# Properties predicted by machine learning for real and hypothetical materials (not simulated directly)

formula  space group  theory  remark  result
C13H19NO7  P2_1, No. 4  ML-r²SCAN+rVV10  -  effective mass (holes) 11.3 m_e
Ag3RbSe6Ti2  Cm, No. 8  ML-r²SCAN+rVV10  -  shear modulus 14.5 GPa
rhombohedral CrBr3(0001)/tetragonal LaOF(100) junction  -  ML-r²SCAN+rVV10  this method failed a lab check  ideal work of separation (W_sep) 0.29 J m-2
amorphous Fe68Zr11Si8Y13  -  ML-DFT (r2SCAN)  a learned potential made the glass  volumetric mass density 6.56 g/cm³